Calculated results with some random noise added

Task: estimate the approximate HSE06 result for N at a site normally held by O with the F-on-O substitution as its nearest neighbour in bixbyite Y2O3.
Answer: pair binding energy for a Fermi level at mid-gap 0.53 eV

Q: What does approximate HSE06 give for a complex of a Te atom occupying an As site and Te in place of one As atom in zinc-blende AlAs (F-43m) (remark: the host may rearrange around Te_As–Te_As(0))?
A: The binding energy evaluated at the conduction band's bottom is 0.29 eV.

Task: estimate the approximate r2SCAN result for K_i in the +1 charge state in SiGe, ordered as zinc blende (the real alloy is random).
Answer: rate-limiting migration barrier (in all three dimensions) 1.31 eV

Task: estimate the approximate HSE06 result for the Mg_Si-Sc_Si complex in 4H-SiC.
Answer: binding energy with the Fermi level at mid-gap -0.74 eV

Task: estimate the approximate HSE06 result for a Mg_Si substitution next to P in place of one Si atom in α-quartz SiO2 (remark: the host may rearrange around Mg_Si–P_Si(-3); Mg_Si–P_Si(-3) may not be converged).
Answer: -1/-3 charge-state transition energy above the VBM 7.86 eV

Task: estimate the approximate r2SCAN result for B on interstitial sites in fcc Cu.
Answer: migration barrier (in all three dimensions) 1.29 eV

Task: estimate the approximate HSE06 result for one As atom in place of a host Ge atom paired with As at a site normally held by Ge at nearest-neighbour distance in rutile GeO2.
Answer: pair binding energy at total charge +2 -0.74 eV

Task: estimate the approximate HSE06 result for a single Cl atom replacing O adjacent to an empty Zr lattice site in monoclinic ZrO2 (remark: Cl_O–v_Zr can rearrange into a lower defect; the host may rearrange around v_Zr(-2); v_Zr can rearrange into a lower defect).
Answer: binding energy (positive if they attract) (Cl_O(+1) + v_Zr(-2) → Cl_O–v_Zr(-1)) 3.02 eV

Q: What does approximate HSE06 give for a vacancy of Hf next to interstitial H in Hf0.5Zr0.5O2 in hafnia's polar orthorhombic form, with Hf and Zr in alternate (001) planes (remark: v_Hf–H_i(-5) may not be converged)?
A: The -3/-5 charge-state transition energy above the VBM is 4.85 eV.

Q: What does approximate HSE06 give for the Cu_Zn-V_Zn complex in wurtzite ZnO?
A: The binding energy for Cu_Zn(0) + v_Zn(+1) → Cu_Zn–v_Zn(+1) is 0.52 eV.

Task: estimate the approximate r2SCAN result for S on the O site paired with a O vacancy with charge 0 in θ-Al2O3 (remark: At the highest saddle the closed shell isn't the lowest electronic state).
Answer: migration barrier (along [0 1 0]) 4.58 eV

Task: estimate the approximate HSE06 result for an O vacancy beside Sc on the Hf site in polar orthorhombic HfO2.
Answer: binding energy (Fermi level at the conduction band's bottom) -0.33 eV

Q: What does approximate HSE06 give for Be migration by the interstitial mechanism in MgO (Fm-3m) (rock-salt, charge +2)?
A: The hopping barrier for long-range diffusion (in all three dimensions) is 2.52 eV.

Q: What does approximate r2SCAN give for copper migration by the interstitial mechanism in LiTaO3 (R3c) (rhombohedral, charge +1)?
A: The long-range migration barrier (within the (0 0 1) plane) is 0.74 eV.

Q: What does approximate HSE06 give for the Sn_In-Sn_In complex in bixbyite In2O3 (Ia-3)?
A: The binding energy at E_F = mid-gap is -0.33 eV.

Q: What does approximate HSE06 give for the Mg_Si substitutional defect immediately neighbouring O on the N sublattice in β-Si3N4 (remark: the host may rearrange around O_N(0))?
A: The E_B (neutral) is 5.36 eV.

Q: What does approximate HSE06 give for substitutional N on the C site and the C interstitial on neighbouring sites in diamond?
A: The pair binding energy at total charge 0 is 5.8 eV.

Q: What does approximate HSE06 give for the nearest-neighbour configuration of a vacancy left by a missing Ti atom and an empty O lattice site in rutile TiO2 (remark: sensitive to the host's soft mode; the host may rearrange around v_O–v_Ti(+1))?
A: The ε(+1/-2) − E_V is 1.11 eV.

Task: estimate the approximate HSE06 result for B on interstitial sites with charge -1 in La2O3 (P-3m1) (hexagonal, unpaired electrons: 2) (remark: If the spin changes on the way, to 0 unpaired electrons, the barrier in r2SCAN could be as low as 1.32 eV; If the spin changes on the way, to 0 unpaired electrons, the barrier in HSE06 could be as low as 1.39 eV).
Answer: migration barrier (within the (0 0 1) plane) 1.89 eV

Task: estimate the approximate HSE06 result for Sn on Si's site next to a vacancy of Si in silicon (remark: the host may rearrange around v_Si(-2)).
Answer: complex binding energy, Sn_Si(0) + v_Si(-2) → Sn_Si–v_Si(-2) 0.94 eV

Task: estimate the approximate r2SCAN result for gold migration by the interstitial mechanism in ZrSiO4 (I41/amd) (zircon-type, charge -1).
Answer: migration barrier (along [0 0 1]) 0.43 eV

Task: estimate the approximate HSE06 result for Zn occupying one Al site adjacent to Hf occupying one Al site in wurtzite AlN.
Answer: reaction energy gain for Hf_Al(0) + Zn_Al(-1) → Hf_Al–Zn_Al(-1) 0.25 eV

Task: estimate the approximate HSE06 result for a vacancy of Ga next to a vacancy of O in InGaZnO4 (P2/m) (an ordered alloy) (remark: the host may rearrange around v_Ga(0); v_Ga can rearrange into a lower defect).
Answer: binding energy, neutral complex from neutral partners 3.95 eV

Task: estimate the approximate HSE06 result for Cd at a site normally held by Ga and substitutional As on the N site side by side in wurtzite GaN (remark: As_N–Cd_Ga can rearrange into a lower defect).
Answer: complex binding energy with E_F at mid-gap -0.39 eV

Task: estimate the approximate HSE06 result for a vacant S site in zinc-blende ZnS.
Answer: transition level below conduction band (+2/0) 2.05 eV

Q: What does approximate HSE06 give for the Be_B-C_B pair in BN (F-43m)?
A: The binding energy of the -2 complex is 0.05 eV.

Task: estimate the approximate r2SCAN result for Cu(Zr) diffusing via V(Zr) in ZrN (rock-salt).
Answer: long-range migration barrier (in all three dimensions) 3.32 eV

Task: estimate the approximate HSE06 result for a single Be atom replacing In with a single P vacancy as its nearest neighbour in zinc-blende InP.
Answer: +2/0 level, VBM-referenced 0.2 eV

Q: What does approximate HSE06 give for O on the Se sublattice paired with O at a site normally held by Se at nearest-neighbour distance in bulk 2H-WSe2?
A: The binding energy (Fermi level at the conduction band's bottom) is 0.28 eV.

Task: estimate the approximate r2SCAN result for interstitial Hf carrying total charge +1 in GaAs (zinc-blende, unpaired electrons: 3) (remark: The search reached its limit of time before it had tried every likely hop, so a lower path is likelier than usual; If the spin changes on the way, to 1 unpaired electrons, the barrier in r2SCAN could be as low as 0.88 eV).
Answer: long-range migration barrier (in all three dimensions) 1.69 eV

Task: estimate the approximate HSE06 result for In at a site normally held by Zn and Cl on the Se sublattice side by side in zinc-blende ZnSe.
Answer: binding energy with the Fermi level at mid-gap -0.59 eV

Task: estimate the approximate HSE06 result for migration of interstitial As in Y3Al5O12 (Ia-3d) (garnet, charge -1) (remark: In r2SCAN a form with the displaced host atom further from the guest, or the host further rearranged, lies up to 0.4 eV below the lowest compact form; The lowest form's or the saddle's largest moves, in the smaller cell and then in HSE06, add up to over 0.8 Å, so HSE06's value is less sure).
Answer: energy barrier for diffusion (excluding formation) (in all three dimensions) 1.17 eV